Machine-learning estimates, not calculations

{"formula": "Co2FeAl (110) with a CoSn2 (100) overlayer", "xc": "estimated r²SCAN+rVV10", "interfacial work of separation [J/m²]": 2.3}
{"formula": "RbBr (100) with a ScGe (001) overlayer", "xc": "estimated r²SCAN+rVV10", "remark": "this method failed a lab check: work of separation", "interfacial work of separation [J/m²]": 0.47}
{"formula": "Si (100) with a FePt (101) overlayer", "xc": "estimated r²SCAN+rVV10", "remark": "this method failed a lab check: work of separation", "interfacial work of separation [J/m²]": 3.1}
{"formula": "LaTe (100) with a BaPd (010) overlayer", "xc": "estimated r²SCAN+rVV10", "interfacial work of separation [J/m²]": 0.79}
{"formula": "P4/mcc NbTe4(111) on P63/mmc Pm(0001)", "xc": "estimated r²SCAN+rVV10", "interfacial work of separation [J/m²]": 2.25}
{"formula": "P-3m1 CaZn2As2(10-11) on R-3c Al2O3(0001)", "xc": "estimated r²SCAN+rVV10", "interfacial work of separation [J/m²]": 1.23}
{"formula": "RbLuO2 (10-14) with a Ni2B (101) overlayer", "xc": "estimated r²SCAN+rVV10", "remark": "this method failed a lab check: work of separation", "interfacial work of separation [J/m²]": 1.25}
{"formula": "TaP (001) with a ZrNi3 (10-10) overlayer", "xc": "estimated r²SCAN+rVV10", "interfacial work of separation [J/m²]": 5.09}
{"formula": "Y3Ge5 (001) with a NbIr (101) overlayer", "xc": "estimated r²SCAN+rVV10", "interfacial work of separation [J/m²]": 3.18}
{"formula": "TiB (001) with a ScGe2 (010) overlayer", "xc": "estimated r²SCAN+rVV10", "interfacial work of separation [J/m²]": 3.49}
{"formula": "Pnma Cr3C(001) on P63/mmc Hf(10-10)", "xc": "estimated r²SCAN+rVV10", "interfacial work of separation [J/m²]": 5.81}
{"formula": "P63/mmc Ti3AlC2(0001) on Pm-3m ScPd3(110)", "xc": "estimated r²SCAN+rVV10", "interfacial work of separation [J/m²]": 4.37}
{"formula": "AlGaN2 (100) [wurtzite (11-20)] with a rhombohedral LaAlO3 (10-14) overlayer", "xc": "estimated r²SCAN+rVV10", "interfacial work of separation [J/m²]": 2.23}
{"formula": "K (110) with a ScRh3 (110) overlayer", "xc": "estimated r²SCAN+rVV10", "interfacial work of separation [J/m²]": 1.28}
{"formula": "F-43m VFeSb(110) on P-3m1 La2O2S(01-11)", "xc": "estimated r²SCAN+rVV10", "interfacial work of separation [J/m²]": 1.13}
{"formula": "Cu3VS4 (110) with a Pt (110) overlayer", "xc": "estimated r²SCAN+rVV10", "remark": "this method failed a lab check: work of separation", "interfacial work of separation [J/m²]": 2.03}